Predictions of a model fitted to DFT for real and hypothetical materials (not first-principles results):

When Dy8Sc4Ag3Se6 (Cmcm) is calculated with ML-r²SCAN, the elastic constant (C66) is 48.3 GPa. We ran ML-r²SCAN on Mg3IrPt2O8 (P-1) and found that its states at Fermi level is 0.172 per eV per atom. When molybdenum disilicide-type MoSi2(001) with a CuPd(110) overlayer is calculated with ML-r2SCAN+rVV10, the spacing is 1.82 Å. When Ba2GeAl3 (P-3m1) is calculated with ML-r²SCAN, the interband ε2 (1 eV) is 17.1. We ran ML-r²SCAN on Mg8Ti8In8CuAg7 (P1) and found that its sunlight absorbed by an opaque piece is 42.4 %. We ran ML-HSE on Na6P4O10·4H2O (P-1) and found that its birefringence is 0.038. When Sc12Co5Si5Ag2 (P2_1/m) is calculated with ML-r²SCAN, the interband ε2 (1.25 eV) is 28.3. We ran ML-r2SCAN+rVV10 on tetragonal SrS2(112)/cubic IrP3(110) and found that its shortest distance across is 2.25 Å. When La3Ga5ZrO14 (P321) is calculated with ML-r²SCAN, the largest longitudinal g is 13 mV m/N. When HfIn2GeAu2Cl12 (Pmmm) is calculated with ML-r²SCAN, the cohesive energy is 3.29 eV/atom. We ran ML-r2SCAN+U shifted to the HSE06 gap on Sr2CaGaO5 (Ima2) and found that its predicted onset above band gap is 0.096 eV. We ran ML-r2SCAN+rVV10 and r2SCAN on N24H20BRb (I-42m) and found that its largest longitudinal e is 0.08 C/m². When La2IrIn3 (Cm) is calculated with ML-r²SCAN, the resistivity times mean free path along worst axis is 35.5 ×10⁻¹⁶ Ω m². We ran ML-r²SCAN on LaZrTiIr2 (I-4m2) and found that its resistivity times mean free path along worst axis is 19.0 ×10⁻¹⁶ Ω m². We ran ML-r²SCAN on Au2SnAs (P4/mmm) and found that its formation energy with spin-orbit coupling is 0.05 eV/atom. When ScMgAg4 (C2/m) is calculated with ML-r²SCAN, the states at the Fermi level is 0.450 per eV per atom. We ran ML-r²SCAN on Mg2ZrAu (Fm-3m) and found that its interband ε2 (1.25 eV) is 26.7. When ZnCrZrO6 (P-31c) is calculated with ML-r²SCAN, the mean field temperature is 117 K. When ScNi2Cu3 (Cmmm) is calculated with ML-r²SCAN, the lead of parallel spins over the best other order is 2 meV per magnetic atom. When α-Pt12Si5 is calculated with ML-r²SCAN, the lowest plasma frequency is 2.77 eV. When La2Ni2SnAl (Cm) is calculated with ML-r²SCAN, the absorption of a small sphere in water (700 to 1350 nm) is 5.85 μm²/μm³. When Pd3Ag4Ru2 (C2/m) is calculated with ML-r²SCAN, the interband ε2 (0.75 eV) is 73. We ran ML-r2SCAN+rVV10 and r2SCAN on KPrSnSe4 (P2_1) and found that its largest shear d is 11.9 pC/N. When Sr7Sn(BO3)6 (R-3) is calculated with ML-DD-r2SCANH with spin-orbit coupling, the excess of the least direct gap over the band gap by DD-r2SCANH is 0.109 eV.